This document contains no calculations or measurements, only machine-learned estimates of what each named method would give. Some random noise has been added.

In the case of an extra Li atom between lattice sites sitting between the Al film and the Si(111) surface (remark: an idealized interface), the dopant segregation energy (positive if the dopant prefers the semiconductor interior to every interface site) from surrogate r²SCAN is -0.58 eV.
Question: For interstitial Cu at the junction of EuSi$_2$ and Si(110) (remark: an idealized interface), what is the segregation energy in surrogate r²SCAN? Answer: -1.8 eV.
With surrogate r²SCAN, the energy of segregation (dopant at the optimal interface site minus dopant in the semiconductor) for one Ti atom in an interstitial position sitting between the Lu$_5$Si$_3$ (relaxed from COD 7222809) film and the Si(001) surface (remark: an idealized interface) is about -2.63 eV.
Applied to B occupying one Si site sitting between the Ir film and the SiGe(110) surface (remark: an idealized interface), surrogate r²SCAN gives the minimum segregation energy (interface minus semiconductor interior, at the most favourable site) as -1.0 eV.
